* Y₄IrMg₃ (P4/mmm): ML-r²SCAN average acoustic velocity 2.50 km/s
* Th18Mg10Zn5 (Cm): ML-r²SCAN average acoustic velocity 2.00 km/s
* Sr6Sn2PCl (Fm-3m): ML-r²SCAN+rVV10 average acoustic velocity 2.64 km/s
* Ir₅InGa₄ (P4/mmm): ML-r²SCAN average acoustic velocity 2.51 km/s
* RbNaSiO₃ (Cmc2₁): ML-r²SCAN average acoustic velocity 3.22 km/s
* Sr₂PdCuN (P4/mmm): ML-r²SCAN average acoustic velocity 2.82 km/s
* MgZrSb (P4/nmm): ML-r²SCAN average acoustic velocity 3.10 km/s
* La7Li2In3 (Cmmm): ML-r²SCAN average acoustic velocity 1.98 km/s
* NiCr₄O₆ (Cmcm): ML-r²SCAN+U average acoustic velocity 4.29 km/s
* Ba2GdCu2GaO7 (Ima2): ML-r²SCAN average acoustic velocity 3.27 km/s
* VPd₆Ga (P4/mmm): ML-r²SCAN average acoustic velocity 2.81 km/s
* CsUO₂(SO₃)Br (P2₁/c): ML-r²SCAN average acoustic velocity 1.64 km/s
* Zn5Ir (Amm2): ML-r²SCAN average acoustic velocity 2.42 km/s
* Ti2SnO6 (I41/amd): ML-r²SCAN+U average acoustic velocity 4.19 km/s
* LaPdCu₂Zn (Imm2): ML-r²SCAN average acoustic velocity 1.73 km/s
* Ba₄PdCu (P2/m): ML-r²SCAN+rVV10 average acoustic velocity 1.33 km/s
* PrMgTe₂Ga₂ (P3̄m1): ML-r²SCAN average acoustic velocity 2.17 km/s
* Zr₃P₂Te (P3̄m1): ML-r²SCAN average acoustic velocity 3.61 km/s
* Y₄Mg₅In (C2/m): ML-r²SCAN average acoustic velocity 3.06 km/s
* LaPdPtAl₂ (P4/nmm): ML-r²SCAN average acoustic velocity 1.87 km/s
* PdAlMoO₆ (P4₂nm): ML-r²SCAN average acoustic velocity 4.79 km/s
* Cr(BF₄)F (C2/c): ML-r²SCAN+U average acoustic velocity 1.90 km/s
* Ru₂PdAl₃ (Cmmm): ML-r²SCAN average acoustic velocity 4.34 km/s
* Ca₃Hf₃O₈(OH)₂ (P1̄): ML-r²SCAN average acoustic velocity 3.50 km/s
* AgZnP (Aem2): ML-r²SCAN average acoustic velocity 2.40 km/s
* Sr₂MnTa₂O₈ (C2/c): ML-r²SCAN+U average acoustic velocity 2.94 km/s
* Ba2MnAs2 (Ibam): ML-r²SCAN+rVV10 average acoustic velocity 2.19 km/s
* Al₄MoPd₃ (Pmmm): ML-r²SCAN average acoustic velocity 3.43 km/s
* SrHgSe2 (Pm): ML-r²SCAN average acoustic velocity 1.66 km/s
* YZnSi (P6₃/mmc): ML-r²SCAN average acoustic velocity 4.08 km/s
* LiIrTl2H6 (Pnma): ML-r²SCAN average acoustic velocity 1.43 km/s
* Co2TeO4F5 (P4/nmm): ML-r²SCAN+U average acoustic velocity 2.94 km/s